Surrogate-model predictions

Fd-3m ZnCr2O4(100) on Fm-3m SrO(100)
functional: estimated r2SCAN+rVV10
separation work: 1.39 J m⁻²

monoclinic Ni3Sn4(001)/hexagonal K3As(10-10)
functional: estimated r2SCAN+rVV10
remark: this method failed a lab check: work of separation
separation work: 0.64 J m⁻²

Pnma BeAl2O4(101) on R-3c LaAlO3(01-12)
functional: estimated r2SCAN+rVV10
separation work: 2.15 J m⁻²

monoclinic TaAs2(20-1)/hexagonal CrSb(10-10)
functional: estimated r2SCAN+rVV10
separation work: 1.41 J m⁻²

Ag(111) on BaO-ended BaSnO3(001) (cubic perovskite structure)
functional: estimated r2SCAN+rVV10
remark: this method failed a lab check: a work of adhesion's change between two substrates
ideal work of separation (W_sep): 0.57 J m⁻²

cubic CoSi(100)/hexagonal Re(10-11)
functional: estimated r2SCAN+rVV10
separation work: 4.81 J m⁻²

cubic LaZn(100)/bcc W(100)
functional: estimated r2SCAN+rVV10
separation work: 4 J m⁻²

rhombohedral Ti5Al2C3(0001)/cubic Sr3SnO(100)
functional: estimated r2SCAN+rVV10
separation work: 2.07 J m⁻²

tetragonal Nb5Si3(110)/cubic Ca(111)
functional: estimated r2SCAN+rVV10
separation work: 2.27 J m⁻²

trigonal Ti3O(10-10)/tetragonal Ag4SiO4(110)
functional: estimated r2SCAN+rVV10
remark: this method failed a lab check: work of separation
separation work: 3.8 J m⁻²

cubic ZrIr3(111)/fcc Rh(100)
functional: estimated r2SCAN+rVV10
separation work: 5.16 J m⁻²

hexagonal LaCu2(10-10)/hexagonal Mg(10-10)
functional: estimated r2SCAN+rVV10
separation work: 2.15 J m⁻²

α-V2C(110)/trigonal GaAsO4(01-12)
functional: estimated r2SCAN+rVV10
remark: this method failed a lab check: work of separation
separation work: 3.68 J m⁻²

Pm-3m NbO(110) on I4/mmm SrGa4(112)
functional: estimated r2SCAN+rVV10
separation work: 1.57 J m⁻²

cubic HoTl(111)/cubic Li2AgSb(110)
functional: estimated r2SCAN+rVV10
remark: this method failed a lab check: work of separation
separation work: 1.38 J m⁻²

C15 NdMg2(100)/cubic HoTe(100)
functional: estimated r2SCAN+rVV10
separation work: 1.33 J m⁻²